Approximate values from a learned model.

Within ML-r2SCAN+rVV10, monoclinic Bi$_2$Pd$_2$Sr (P2$_1$/m) is found to have a plasma energy ħω_p of 3.98 eV. Within ML-r²SCAN, tetragonal RuPdP (P4/nmm) is found to have a plasma energy ħω_p of 4.61 eV. Within ML-r²SCAN, Rh4Pd2Be5 (I4mm) is found to have a plasma energy ħω_p of 5.43 eV. Within ML-r²SCAN, ZrMoPt6 (Pmm2) is found to have a plasma energy ħω_p of 3.43 eV. Within ML-r²SCAN, Ti3CuAl2N (Fd-3m) is found to have a plasma energy ħω_p of 1.71 eV. orthorhombic V$_3$Cr$_2$Sb$_4$Mo$_3$P$_6$ (Imma) was studied in ML-r²SCAN, where its plasma energy ħω_p equals 1.60 eV. Within ML-r²SCAN, orthorhombic PtMgTeZn$_2$ (Imm2) is found to have a plasma energy ħω_p of 4.50 eV. monoclinic W$_6$V$_3$Nb$_2$ (C2/m) was studied in ML-r²SCAN, where its plasma energy ħω_p equals 5.52 eV. Be3Rh7P2 (Cmmm) was studied in ML-r²SCAN, where its plasma energy ħω_p equals 4.02 eV. monoclinic Y$_2$SiSe (C2/c) was studied in ML-r2SCAN+rVV10, where its plasma energy ħω_p equals 1.80 eV. monoclinic Ru$_3$La$_4$ (C2/m) was studied in ML-r²SCAN, where its plasma energy ħω_p equals 2.32 eV. tetragonal IrRhCo$_2$ (I$\bar{4}$m2) was studied in ML-r²SCAN, where its plasma energy ħω_p equals 5.02 eV. orthorhombic Pd$_4$Cu$_4$Ga$_9$Mn$_{10}$Mg$_{12}$ (Aea2) was studied in ML-r²SCAN, where its plasma energy ħω_p equals 2.75 eV. Within ML-r²SCAN, triclinic V$_5$B$_2$ (P1) is found to have a plasma energy ħω_p of 2.07 eV. Within ML-r²SCAN, orthorhombic Gd$_4$TeSI$_2$ (Cmcm) is found to have a plasma energy ħω_p of 1.86 eV. rhombohedral GaCu$_4$Te$_5$ (R3m) was studied in ML-r2SCAN+rVV10, where its plasma energy ħω_p equals 3.32 eV.